Compound & Functional & Remark & min(W_sep, 2γ_metal) [J/m^2] \\
\hline
RuAl (110)/CuAlO2 (01−12) & ML-r2SCAN+rVV10 & this method failed a lab check & 1.52 \\
Ni (001)/B-terminated TiB2 (0001) & ML-r2SCAN+rVV10 & this method failed a lab check & 5.7 \\
TiAl(101) on PbWO4(101) (scheelite structure) & ML-r2SCAN+rVV10 & this method failed a lab check & 1.02 \\
Rh(001) on Ti-ended Ti2AlN(0001) (211 MAX structure) & ML-r2SCAN+rVV10 & this method failed a lab check & 6.0 \\
Cu(111) on Ga2O3(11−20) (corundum structure) & ML-r2SCAN+rVV10 & this method failed a lab check & 1.24 \\
Ba (110)/B-terminated NbB2 (0001) & ML-r2SCAN+rVV10 & this method failed a lab check & 0.79 \\
Na (110)/W2B (101) & ML-r2SCAN+rVV10 & this method failed a lab check & 0.53 \\
NiAl (110)/Bi2O3 (010) & ML-r2SCAN+rVV10 & this method failed a lab check & 0.91 \\
NiAl(110) on Ta-ended Ta2AlC(0001) (211 MAX structure) & ML-r2SCAN+rVV10 & this method failed a lab check & 4.05 \\
CoAl (110)/CoSi2 (111) & ML-r2SCAN+rVV10 & this method failed a lab check & 3.58 \\
Ag (001)/SrMoO4 (001) & ML-r2SCAN+rVV10 & this method failed a lab check & 0.53 \\
Cr (110)/HfGeO4 (001) & ML-r2SCAN+rVV10 & this method failed a lab check & 2.25 \\
Cu3Au (111)/YAlO3 (010) & ML-r2SCAN+rVV10 & this method failed a lab check & 1.66 \\
Ir (001)/MoC (10−11) & ML-r2SCAN+rVV10 & this method failed a lab check & 5.3 \\
Sr (111)/HfSiO4 (100) & ML-r2SCAN+rVV10 & this method failed a lab check & 0.82 \\
Cu(111) on K-ended KMgF3(001) (cubic perovskite structure) & ML-r2SCAN+rVV10 & this method failed a lab check & 0.322 \\
Nb(110) on ThO2(110) (fluorite structure) & ML-r2SCAN+rVV10 & this method failed a lab check & 1.54 \\
TiN (001)/BaWO4 (001) & ML-r2SCAN+rVV10 & this method failed a lab check & 0.71 \\
Bi(0001) on ZrSi(111) (FeB structure) & ML-r2SCAN+rVV10 & this method failed a lab check & 0.61 \\
Ni(111) on C-ended W2C(110) (ζ-Fe2N structure) & ML-r2SCAN+rVV10 & this method failed a lab check & 3.67 \\
Ta (110)/TiC (001) & ML-r2SCAN+rVV10 & this method failed a lab check & 4.02 \\
CuZn (110)/HfSi (210) & ML-r2SCAN+rVV10 & this method failed a lab check & 2.72 \\
Ir (111)/CoSi (001) & ML-r2SCAN+rVV10 & this method failed a lab check & 4.20 \\
Sb(0001) on VC(110) (rock salt structure) & ML-r2SCAN+rVV10 & this method failed a lab check & 0.59 \\
Mo(110) on NaCl(110) (rock salt structure) & ML-r2SCAN+rVV10 & this method failed a lab check & 0.70 \\
Re (0001)/quartz-type SiO2 (0001) & ML-r2SCAN+rVV10 & this method failed a lab check & 0.356 \\
Tl (0001)/Sr-terminated SrSnO3 (010) & ML-r2SCAN+rVV10 & this method failed a lab check & 0.58 \\
Pb(001) on PdSi(111) (MnP structure) & ML-r2SCAN+rVV10 & this method failed a lab check & 0.91 \\
Pb (111)/LaScO3 (010) & ML-r2SCAN+rVV10 & this method failed a lab check & 0.88 \\
Os (0001)/PtSi (011) & ML-r2SCAN+rVV10 & this method failed a lab check & 3.48 \\
Ti (0001)/W2C (101) & ML-r2SCAN+rVV10 & this method failed a lab check & 4.91 \\
Mg (0001)/Ta-terminated tungsten carbide-type TaN (10−11) & ML-r2SCAN+rVV10 & this method failed a lab check & 1.33 \\